amorphous Si0.5Sm0.5O1.27N0.32 on InGaAs2 by ML-r2SCAN with hybrid band edges (remark: a learned potential made the glass; this method failed a lab check; 4f levels left out) => conduction-edge offset (Si0.5Sm0.5O1.27N0.32 relative to InGaAs2) 3.10 eV
GaP(110) contacted by HfRh by ML-DFT-r2SCAN => γ_int 0.33 J/m2
LiAlAm2O5 [No. 15] by ML-DFT-r2SCAN (remark: without LO-TO splitting) => highest optical phonon frequency at Γ 771 1/cm
single-layer MoTe2/Pt(111) interface by ML-r2SCAN+rVV10 with HSE06 band edges (remark: this method failed a lab check) => n-type SBH 0.85 eV
ScPtIn6 [No. 123] by ML-DFT-r2SCAN => ωp 4.57 eV
amorphous CoC (atomic ratio Co:C = 25:75, 2.050 g/cm3) by ML-r2SCAN+rVV10 (remark: a learned potential made the glass) => formation energy 0.54 eV/atom
BaY2Se3 [P-3m1], (0001) surface by ML-r2SCAN+rVV10 => E_vac − EF 2.78 eV
amorphous HfYAlTiOx (Hf:Y:Al:Ti = 52:29:15:4) by ML-r2SCAN with HSE06's shift (remark: a learned potential made the glass; this method failed a lab check) => predicted Eg (Tauc) 4.71 eV
amorphous Si-Al-Ti-O-N (cation ratio Si:Al:Ti = 67:22:11, N/(N+O) = 0.4) by ML-DFT-r2SCAN (remark: a learned potential made the glass) => formation energy -2.15 eV/atom
LiInGeTe4 [No. 82], point defect H_i, growth conditions most conducive to defect formation by ML-r2SCAN+rVV10 with HSE06 band edges (remark: further charges may be stable) => formation energy for EF in the middle of the band gap 1.59 eV
Sc2Ni2Co [P-4m2] by ML-DFT-r2SCAN => ωp 3.29 eV
Na6ZnBr8 [No. 225] by ML-r2SCAN+rVV10 => effective hole mass 3.07 m0
Zn0.125Cd0.875S0.5625Te0.4375/In0.1875Al0.8125As0.25Sb0.75 on InAs(001) by ML-HSE06+SOC (remark: this method failed a lab check) => conduction band offset ΔEc (positive if lower in Zn0.125Cd0.875S0.5625Te0.4375) 0.92 eV
amorphous SiPbGeOx (Si:Pb:Ge = 66:17:17) by ML-r2SCAN with HSE06's shift (remark: a learned potential made the glass; this method failed a lab check) => predicted Eg (Tauc) 5.09 eV
phenakite-type LiZnAsO4 by ML-DFT-r2SCAN => effective hole mass 8.2 m0
Mg2ZnAgSn2 [No. 143] by ML-DFT-r2SCAN => formation energy per atom -0.09 eV/atom
AlGaAs2(001) contacted by LaRh3 by ML-r2SCAN with HSE06 band edges (remark: this method failed a lab check) => n-type SBH 0.78 eV
ZrRhSb [F-43m], O on Sb's site by ML-DFT-HSE06 (remark: further charges may be stable) => ε(0/-1) − Ev 0.61 eV
Pd5C4Sn [No. 139], (112) surface by ML-DFT-r2SCAN => E_vac − EF 4.75 eV
ZrTaAlSi [Pm], (001) surface by ML-DFT-r2SCAN => surface energy 2.13 J/m2
Ta5Cu4Ge4 [No. 87], (121) surface by ML-DFT-r2SCAN => E_vac − EF 4.63 eV
crystalline AlAg/a-HfO2 by ML-DFT-r2SCAN (remark: a learned potential made the glass) => unrelaxed Wad 1.81 J/m2
amorphous Si-Al-O-N (cation ratio Si:Al = 72:28, N/(N+O) = 0.22) by ML-DFT-r2SCAN (remark: a learned potential made the glass) => formation energy -2.47 eV/atom
Ni5Bi24Rh10 [No. 21] by ML-PBEsol+SOC => intrinsic resistivity at 300 K 67 micro-ohm cm
ordered Ba0.25Sr0.75O [No. 65], point defect N_O by ML-DFT-HSE06 (remark: further charges may be stable) => ε(0/-1) − Ev 2.36 eV
crystalline Mo3HfN4/a-HfSiO4 by ML-DFT-r2SCAN (remark: a learned potential made the glass; this method failed a lab check) => Φm,eff 3.96 eV
BaIrGa2 [Cmcm] by ML-DFT-r2SCAN => K0 62 GPa
Y7HfSi8O28 [No. 1], neutral point defect V_Si, Si-rich conditions by ML-DFT-r2SCAN => formation enthalpy 1.51 eV
La3Nb12US16 [No. 202], (111) surface by ML-RPBE => adsorption energy of CO calculated with the RPBE functional -1.57 eV
Y5Al3 [No. 193], (10-12) surface by ML-DFT-r2SCAN => E_vac − EF 3.39 eV
Sr2Ca3NbN5 [P4/mmm] by ML-DFT-r2SCAN => me* 0.48 m0
crystalline Sr/a-HfSiO4 by ML-DFT-r2SCAN (remark: a learned potential made the glass) => unrelaxed Wad 2.78 J/m2